Machine-learning estimates, not calculations

We ran ML-predicted r2SCAN+rVV10 on CoSi2 (110) [Fm-3m]/Ta5B6 (010) [Cmmm] and found that its work of separation per unit area is 4.59 J m-2.
We ran ML-predicted r2SCAN+rVV10 on YB4 (001) [P4/mbm]/Ba2ZnSb2 (010) [Ibam] (remark: this method failed a lab check: work of separation) and found that its work of separation per unit area is 2.34 J m-2.
When La (111) in contact with Ti2N (111) is calculated with ML-predicted r2SCAN+rVV10 (remark: this method has passed no lab check, and failed one on pairs that react), the interface separation energy is 2.24 J m-2.
When TiSi (110) [Pnma]/CaZnF4 (001) [I41/a] is calculated with ML-predicted r2SCAN+rVV10 (remark: this method failed a lab check: work of separation), the work of separation per unit area is 1.01 J m-2.
When Fm-3m Al(100) on Fm-3m Co2MnGa(100) is calculated with ML-predicted r2SCAN+rVV10, the work of separation per unit area is 4.95 J m-2.
We ran ML-predicted r2SCAN+rVV10 on Sc5Ge3 (0001) [P63/mcm]/ZnSe (111)A [F-43m] (remark: this method failed a lab check: work of separation) and found that its work of separation per unit area is 2.17 J m-2.
We ran ML-predicted r2SCAN+rVV10 on Fm-3m NdTe(100) on I4/mcm RbN3(001) (remark: this method failed a lab check: work of separation) and found that its work of separation per unit area is 0.65 J m-2.
When CuAl (10-1) [C2/m]/Y2C (10-14) [R-3m] is calculated with ML-predicted r2SCAN+rVV10, the work of separation per unit area is 2.5 J m-2.
We ran ML-predicted r2SCAN+rVV10 on P63/mmc Zr(0001) on I4/mmm ZrH2(101) and found that its work of separation per unit area is 2.73 J m-2.
When Ru (0001) [P63/mmc]/Mo3Ge (100) [Pm-3n] is calculated with ML-predicted r2SCAN+rVV10, the work of separation per unit area is 4.59 J m-2.
When CoPt (001) [P4/mmm]/LaGa2 (10-12) [P6/mmm] is calculated with ML-predicted r2SCAN+rVV10, the work of separation per unit area is 3.39 J m-2.
When Cu2ZnSnS4 (001) [I-4]/ZnO (11-20) [P63mc] is calculated with ML-predicted r2SCAN+rVV10, the work of separation per unit area is 1.28 J m-2.
When NdGa2 (10-11) [P6/mmm]/SrF2 (110) [Fm-3m] is calculated with ML-predicted r2SCAN+rVV10 (remark: this method failed a lab check: work of separation), the work of separation per unit area is 0.8 J m-2.
When I4/mmm TiGa3(101) on Fd-3m YNi2(110) is calculated with ML-predicted r2SCAN+rVV10, the work of separation per unit area is 3.66 J m-2.
We ran ML-predicted r2SCAN+rVV10 on RbGeI3 (110) [Pm-3m]/RbF (100) [Fm-3m] and found that its work of separation per unit area is 0.13 J m-2.
When SrAg5 (11-21) [P6/mmm]/Os (0001) [P63/mmc] is calculated with ML-predicted r2SCAN+rVV10, the work of separation per unit area is 2.9 J m-2.